These calculated values have been blurred a little, so none is exact

According to approximate HSE06, the nearest-neighbour pair of W substituting for Hf and a vacancy left by a missing O atom in monoclinic HfO2 has a fixed-charge binding energy (q = 0) of 0.72 eV.